{"formula": "Ga(010) in contact with B-terminated Mo2B(001)", "xc": "ML-r2SCAN+rVV10", "remark": "this method failed a lab check", "interfacial work of separation [J/m2]": 2.68}
{"formula": "Cu(001) in contact with baddeleyite-type ZrO2(111)", "xc": "ML-r2SCAN+rVV10", "remark": "this method failed a lab check", "interfacial work of separation [J/m2]": 1.07}
{"formula": "Bi(0001) in contact with Si-terminated Mo3Si(110)", "xc": "ML-r2SCAN+rVV10", "remark": "this method failed a lab check", "interfacial work of separation [J/m2]": 1.09}
{"formula": "TiAl(101) in contact with BeO(11−20)", "xc": "ML-r2SCAN+rVV10", "remark": "this method failed a lab check", "interfacial work of separation [J/m2]": 0.82}